A fitted model's guesses for materials that may not exist

Sr7CaPd16O32 (F222); ML-hybrid DFT (HSE06); estimated electronic band gap: 0.3 eV